# Learned estimates of DFT results

| compound | space group | case | method | remark | result |
|---|---|---|---|---|---|
| monoclinic Ag2Mn2InS6(10-1) slab | C2/m | - | ML-RPBE | - | RPBE ΔE_ads(*H) -0.1 eV |
| BaTi10S16 | P-1 | - | ML-r²SCAN, quasi-harmonic to first order | - | αV/3 at 300 K (r2SCAN) 13 ppm/K |
| film of amorphous Mg0.6Ti0.4O1.4 on 4H-SiC | - | - | ML-r²SCAN with hybrid band edges | a learned potential made the glass; this method failed a lab check | electron barrier height 0.0 eV |
| V3S(110)/AlGaAs2(100) [zincblende (110)] interface | - | - | ML-r²SCAN+rVV10 | this method failed a lab check | work of separation per unit area 1.8 J/m^2 |
| trigonal La2O2Se | P-3m1 | Br on the Se site (Br_Se), in the growth environment that most promotes this defect | ML-r²SCAN with HSE06 band edges | further charges may be stable | formation energy for EF in the middle of the band gap -1.1 eV |
| GaAs0.1875P0.3125Sb0.5/ZnMgSe (Zn content 93.75%) heterostructure, strained to Al0.375Ga0.625P (110) | - | - | ML-HSE06 + spin-orbit coupling | this method failed a lab check | VBO (first layer − the second layer) 1.6 eV |
| tetragonal Cr11Ni12B | I-4m2 | - | ML-DFT-r2SCAN | - | plasma energy ħω_p 1.7 eV |
| AsTe glass (atomic ratio As:Te = 6:94) | - | - | ML-r²SCAN+D3 | a learned potential made the glass | formation energy per atom 0.1 eV atom⁻¹ |
| TaSi2(10−11) covered by Pd(001) | - | - | ML-r²SCAN+rVV10 | this method failed a lab check | interface separation energy 4.5 J/m^2 |
| tetragonal Mn | I4_1/amd | dilute Sr solute | ML-DFT-r2SCAN | - | solution energy relative to the elemental solute 2.9 eV |
| cubic YHfAu | Im-3m | - | ML-DFT-r2SCAN | - | estimated band gap 0.0 eV |
| tetragonal TlNdO | P4/nmm | - | ML-vdW-DF-cx | 4f levels left out | estimated band gap 0.0 eV |
| P-3m1 MgBr2(0001) on F-43m CdTe(111)B | - | - | ML-r²SCAN+rVV10 | this method failed a lab check | work of separation per unit area 0.2 J/m^2 |
| GeTeS glass (atomic ratio Ge:Te:S = 30:55:15) | - | - | an ML model of a learned potential | - | volumetric mass density 4.8 g/cm^3 |
| film of amorphous Al0.9Sn0.1O1.13N0.28 on Ge | - | - | ML-r²SCAN with hybrid band edges | a learned potential made the glass; this method failed a lab check | electron barrier height 1.5 eV |
| MnF2(110)/GeAsSe(001) interface | - | - | ML-r²SCAN+rVV10 | this method failed a lab check | work of separation per unit area 0.3 J/m^2 |